Estimates, from a fitted model

The ML-estimated shear modulus μ associated with Lu3Co3.34Al0.66 (Cmcm, no. 63) is 39.7 gigapascals.
The ML-estimated fundamental gap associated with AgPrS2 is 2.34 electron volts.